Machine-learning estimates, not calculations

compound & method & remark & ideal work of separation [J m-2] \\
\hline
TiB$_2$(10$\bar{1}$2)/ScAuSn(110) interface & ML-r2SCAN+rVV10 & this method failed a lab check: work of separation & 3.2 \\
LuNiSb(110)/cubic GeTe(110) interface & ML-r2SCAN+rVV10 & - & 1.9 \\
P63/mmc Ti(10-10) on Pm-3m CoAl(110) & ML-r2SCAN+rVV10 & - & 4.5 \\
SrTl(111)/TeO$_3$(01$\bar{1}$2) interface & ML-r2SCAN+rVV10 & this method failed a lab check: work of separation & 4.2 \\
TmMg(100)/monoclinic Ga$_2$O$_3$(100) interface & ML-r2SCAN+rVV10 & this method failed a lab check: work of separation & 2.1 \\
SrMg$_2$As$_2$(0001)/AlP(111)B interface & ML-r2SCAN+rVV10 & - & 0.7 \\
P-6m2 NbN(10-10) on Pnma ZrGe(001) & ML-r2SCAN+rVV10 & - & 1.8 \\
SrTiO$_3$(100)/Er$_2$O$_2$Se(0001) interface & ML-r2SCAN+rVV10 & - & 1.3 \\
ZrRh$_3$(110)/LiF(100) interface & ML-r2SCAN+rVV10 & this method failed a lab check: work of separation & 0.9 \\
V$_8$N(100)/ZnTe(100) interface & ML-r2SCAN+rVV10 & this method failed a lab check: work of separation & 2.3 \\
cubic PbTiO$_3$(100)/CaI$_2$(0001) interface & ML-r2SCAN+rVV10 & - & 0.3 \\
I4/mmm Ba4As2O(001) on Pnna GeAsSe(001) & ML-r2SCAN+rVV10 & - & 0.6 \\
Zn(0001)/Sb(0001) interface & ML-r2SCAN+rVV10 & - & 0.6 \\
Ni(111)/ThRh$_3$(100) interface & ML-r2SCAN+rVV10 & - & 4.2 \\
Fm-3m Ag(100) on Pa-3 PtP2(100) & ML-r2SCAN+rVV10 & this method failed a lab check: work of separation & 2 \\
Li(110) on LaB6(111) (calcium hexaboride structure) & ML-r2SCAN+rVV10 & this method has passed no lab check, and failed one on pairs that react & 1.4 \\
WB(001)/Ba$_2$In$_2$O$_5$(100) interface & ML-r2SCAN+rVV10 & this method failed a lab check: work of separation & 2.2 \\
ThTe(110)/AlAs(110) interface & ML-r2SCAN+rVV10 & this method failed a lab check: work of separation & 1.4 \\
Pm-3m LaZn(110) on Im-3m Na(110) & ML-r2SCAN+rVV10 & - & 0.8 \\
R-3 Mo3Te4(10-11) on C2/m TaSb2(20-1) & ML-r2SCAN+rVV10 & - & 0.7 \\
Er(10$\bar{1}$0)/NbRh$_3$(100) interface & ML-r2SCAN+rVV10 & - & 4.4 \\
Fd-3m ZnGa2O4(110) on I4/mcm SrS2(112) & ML-r2SCAN+rVV10 & - & 1.1 \\
P63/mmc Hf(0001) on P3121 B2O3(01-11) & ML-r2SCAN+rVV10 & this method failed a lab check: work of separation & 1.2 \\
P63/mmc Ru(0001) on Fm-3m ZrN(100) & ML-r2SCAN+rVV10 & - & 3.2 \\
P4/nmm ZrSiS(001) on P4/mmm TiAl(001) & ML-r2SCAN+rVV10 & - & 2.9 \\
ZrGe$_2$(021)/Ti$_8$Se$_3$(001) interface & ML-r2SCAN+rVV10 & - & 2.5 \\
Sr(0001)/WSe$_2$(0001) interface & ML-r2SCAN+rVV10 & this method failed a lab check: work of separation & 0.9 \\
RbDyO$_2$(0001)/As$_2$SO$_6$(001) interface & ML-r2SCAN+rVV10 & - & 0.4 \\
I-42d CdGeAs2(110) on R-3m CsICl2(01-12) & ML-r2SCAN+rVV10 & - & 0.3 \\
P63/mmc Sr(0001) on R-3c LaAlO3(10-14) & ML-r2SCAN+rVV10 & this method failed a lab check: work of separation & 1.1 \\
NiSi$_2$(111)/Rb$_2$Se(110) interface & ML-r2SCAN+rVV10 & this method failed a lab check: work of separation & 0.7 \\
P-6m2 WN(0001) on Fm-3m CoSi2(111) & ML-r2SCAN+rVV10 & - & 4.9 \\